{"formula": "cubic mercuric fluoride (111) covered by tungsten(111) (Im-3m)", "xc": "ML-r2SCAN+rVV10", "interface dipole [eV]": -1.8}